* C3H7NO2 (P212121): ML-r2SCAN+rVV10 mh* (∥ c) 11 m_e
* TiSi3TeS3O16 (P21): ML-r2SCAN+U mh* (∥ c) 13 m_e
* Li2PbS2 (P-3m1): ML-r2SCAN+rVV10 mh* (∥ c) 0.6 m_e
* Ca3MgInBi2I3Br6 (P-1): ML-r2SCAN+rVV10 mh* (∥ c) 1.6 m_e